## LaCoIrSn2 (P4/nmm)
ML-DFT (r2SCAN) results
estimated band-gap energy: 0.00 eV

## Na15Li2Co7O17 (P3)
ML-r2SCAN+U results
estimated band-gap energy: 1.60 eV

## monoclinic Ba$_3$Sb$_2$P$_4$ (Cc)
ML-DFT (r2SCAN) results
estimated band-gap energy: 0.84 eV

## tetragonal HfFeRh$_2$ (I4/mmm)
ML-DFT (r2SCAN) results
estimated band-gap energy: 0.00 eV

## tetragonal Sr$_2$La$_2$YIn$_5$ (I4/m)
ML-DFT (r2SCAN) results
estimated band-gap energy: 0.00 eV

## Sc2SiNi2 (Immm)
ML-DFT (r2SCAN) results
estimated band-gap energy: 0.00 eV

## orthorhombic ZrScV$_2$Sn$_3$Sb$_3$As$_4$ (Amm2)
ML-DFT (r2SCAN) results
estimated band-gap energy: 0.00 eV

## monoclinic AlRh$_2$Pt$_4$ (C2/m)
ML-DFT (r2SCAN) results
estimated band-gap energy: 0.00 eV

## Sr2PBi4 (P-4m2)
ML-r2SCAN+rVV10 results
estimated band-gap energy: 0.00 eV

## monoclinic Cs$_3$(SH)S (P2$_1$/c)
ML-r2SCAN+rVV10 results
estimated band-gap energy: 2.27 eV

## rhombohedral SrIr$_4$N$_6$ (R$\bar{3}$)
ML-DFT (r2SCAN) results
estimated band-gap energy: 0.00 eV

## monoclinic Sr$_2$InAl$_3$ (Cm)
ML-DFT (r2SCAN) results
estimated band-gap energy: 0.00 eV

## tetragonal LaYMg$_4$Ir$_{10}$Rh$_4$ (P4/mbm)
ML-DFT (r2SCAN) results
estimated band-gap energy: 0.00 eV

## tetragonal Sr$_2$Ce$_4$HfN$_8$ (I4/mmm)
ML-DFT (r2SCAN) results
estimated band-gap energy: 1.09 eV

## Sc3ZrC2 (R-3m)
ML-DFT (r2SCAN) results
estimated band-gap energy: 0.00 eV

## tetragonal PbAl$_2$S$_4$ (I422)
ML-DFT (r2SCAN) results
estimated band-gap energy: 2.91 eV

## tetragonal HfSiTe (P4/ncc)
ML-r2SCAN+D4 results
estimated band-gap energy: 0.00 eV

## orthorhombic La$_2$Pt$_8$As (Amm2)
ML-DFT (r2SCAN) results
estimated band-gap energy: 0.00 eV

## orthorhombic V$_3$Hf$_3$In$_2$ (Pmm2)
ML-DFT (r2SCAN) results
estimated band-gap energy: 0.00 eV

## orthorhombic NaEr$_2$GaS$_5$ (Cmc2$_1$)
ML-DFT (r2SCAN) results
remark: 4f levels left out
estimated band-gap energy: 2.06 eV

## Ti2ReBe (Amm2)
ML-DFT (r2SCAN) results
estimated band-gap energy: 0.00 eV

## monoclinic AgAsOSe (P2$_1$)
ML-r2SCAN+rVV10 results
estimated band-gap energy: 1.53 eV

## triclinic LiH$_2$As$_3$O$_9$ (P$\bar{1}$)
ML-r2SCAN+rVV10 results
estimated band-gap energy: 3.91 eV

## monoclinic Ag$_3$AlP$_2$ (P2)
ML-r2SCAN+rVV10 results
estimated band-gap energy: 0.10 eV